Machine-learning estimates, not calculations

1. Fm-3m Ag(110) on I-42d SiO2(001): ML-estimated r²SCAN+rVV10 (remark: this method failed a lab check: work of separation) work of separation W$_{sep}$ 1.21 J/m2
2. chalcopyrite CaGeN$_2$(001) covered by rhombohedral MoS$_2$(0001): ML-estimated r²SCAN+rVV10 work of separation W$_{sep}$ 0.63 J/m2
3. I4/mmm In(001) on R3m BaTiO3(11-20): ML-estimated r²SCAN+rVV10 (remark: this method failed a lab check: work of separation) work of separation W$_{sep}$ 0.68 J/m2
4. Fm-3m SrS(100) on Pnnm CaBr2(100): ML-estimated r²SCAN+rVV10 work of separation W$_{sep}$ 0.5 J/m2
5. tetragonal WSi$_2$(001) covered by cubic TaIr$_3$(110): ML-estimated r²SCAN+rVV10 work of separation W$_{sep}$ 5.18 J/m2
6. monoclinic Sc$_2$Si$_2$O$_7$(010) covered by tetragonal Ga$_2$AsP(100) [zincblende (110)]: ML-estimated r²SCAN+rVV10 work of separation W$_{sep}$ 0.5 J/m2
7. Na(110) on LaOBr(001) (matlockite structure): ML-estimated r²SCAN+rVV10 (remark: this method failed a lab check: a work of adhesion's change between two substrates) work of separation W$_{sep}$ 0.28 J/m2
8. P63/mmc MnSb(10-11) on Fm-3m Pd(100): ML-estimated r²SCAN+rVV10 work of separation W$_{sep}$ 3.35 J/m2
9. hexagonal TaS$_2$(0001) covered by bcc Na(100): ML-estimated r²SCAN+rVV10 work of separation W$_{sep}$ 1.46 J/m2
10. cubic NbO(100) covered by fcc Pb(110): ML-estimated r²SCAN+rVV10 work of separation W$_{sep}$ 2.1 J/m2
11. bcc V(110) covered by L12 HfIr$_3$(100): ML-estimated r²SCAN+rVV10 work of separation W$_{sep}$ 6.58 J/m2
12. monoclinic Cu$_2$GeSe$_3$(010) covered by orthorhombic PtO$_2$(010): ML-estimated r²SCAN+rVV10 work of separation W$_{sep}$ 1.33 J/m2
13. tetragonal CuAlS$_2$(110) covered by cubic TiRu(110): ML-estimated r²SCAN+rVV10 (remark: this method failed a lab check: work of separation) work of separation W$_{sep}$ 2.28 J/m2
14. hexagonal Mn$_5$Ge$_3$(10$\bar{1}$0) covered by pyrochlore Bi$_2$Ir$_2$O$_7$(110): ML-estimated r²SCAN+rVV10 work of separation W$_{sep}$ 2.87 J/m2
15. Ce(111) on an Al-ended V$_2$AlC(0001) substrate: ML-estimated r²SCAN+rVV10 (remark: this method has passed no lab check, and failed one on pairs that react) work of separation W$_{sep}$ 2.63 J/m2
16. Ce(111) on a NiSi(210) substrate: ML-estimated r²SCAN+rVV10 (remark: this method has passed no lab check, and failed one on pairs that react) work of separation W$_{sep}$ 3.33 J/m2
17. I-42m Ag2BaGeS4(001) on Fm-3m CaSe(100): ML-estimated r²SCAN+rVV10 work of separation W$_{sep}$ 0.43 J/m2
18. cubic YSb(100) covered by trigonal PtSe$_2$(0001): ML-estimated r²SCAN+rVV10 work of separation W$_{sep}$ 0.49 J/m2